Surrogate-model predictions

ML-estimated r²SCAN+rVV10 run on film of CoSi2 (111) on Li2O (111) (remark: this method failed a lab check: work of separation) finished: work of separation = 0.6 J/m²
ML-estimated r²SCAN+rVV10 run on film of HfRu (100) on BaSnO3 (100) (remark: this method failed a lab check: work of separation) finished: work of separation = 3.8 J/m²
ML-estimated r²SCAN+rVV10 run on I4/mcm Pt3Ge(211) on Pbca PdSe2(001) (remark: this method failed a lab check: work of separation) finished: work of separation = 1.3 J/m²
ML-estimated r²SCAN+rVV10 run on film of HfSi2 (001) on Hf2Te (001) finished: work of separation = 1.9 J/m²
ML-estimated r²SCAN+rVV10 run on film of CuAu3 (100) on Ca (100) finished: work of separation = 3 J/m²
ML-estimated r²SCAN+rVV10 run on I4/mmm Y2BiO2(001) on I41/amd TiO2(112) (remark: this method failed a lab check: work of separation) finished: work of separation = 2.4 J/m²
ML-estimated r²SCAN+rVV10 run on film of Ti3AlN (100) on ZrTe3 (001) finished: work of separation = 1.5 J/m²
ML-estimated r²SCAN+rVV10 run on film of Nb3Pt (110) on Hf3Ge2 (110) finished: work of separation = 4.6 J/m²